Estimated by a model fitted to DFT

- beta-Ga2O3 (space group C2/m), Zn on Ga's site next to interstitial O: surrogate HSE06 hybrid DFT (remark: shallow levels aren't counted) (−/3−) transition level above the valence band 3.7 eV
- WSe2 (space group P63/mmc, hexagonal), tantalum diffusing interstitially, bulk 2H, 2+ charge state: ML-estimated r2SCAN meta-GGA migration barrier 1.74 eV
- wurtzite ZnO (space group P63mc, hexagonal), (Be_i–Li_i) defect complex: estimated HSE06 hybrid DFT (remark: shallow levels aren't counted) (3+/+) transition level below the conduction band 0.18 eV
- zinc-blende InP, (B_In–N_P) defect complex: estimated HSE06 hybrid DFT pair binding energy for (B_In-N_P)[0] formed from B_In[0] + N_P[0] (positive means attraction) -0.3 eV